# Estimates from a network trained on simulations for materials that may not exist (not simulated directly)

When ScVAu4 [P4/mmm, tetragonal] is calculated with ML-DFT (r2SCAN), the Debye characteristic temperature is 239 K.

We ran ML-DFT (r2SCAN) on Li2SrSiO4 [Pmn21, orthorhombic] and found that its constant-volume specific heat capacity at 298 K is 0.721 J/(g K).

When Zr4GaAl [C2/m, monoclinic] is calculated with ML-DFT (r2SCAN), the stiffness matrix element C44 is 79.7 GPa.

We ran ML-r2SCAN+U and HSE06 on HfInBiO5 [P-1, triclinic] and found that its birefringence magnitude is 0.079.

We ran ML-DFT (r2SCAN) on NaSc(WO4)2 [P-1, triclinic] and found that its estimated dE_g/d ln V is -0.07 eV.

We ran ML-DFT (r2SCAN) on NiSbO3F [P-1, triclinic] and found that its estimated dE_g/d ln V is -1.95 eV.

When Ba3CaAl3H17 [Cm, monoclinic] is calculated with ML-hybrid DFT (HSE06), the optical refractive index is 1.91.

We ran ML-DFT (r2SCAN) on SrRhAs2 [Cmcm, orthorhombic] and found that its visible light transmittance of a 10 nm film is 39.2 %.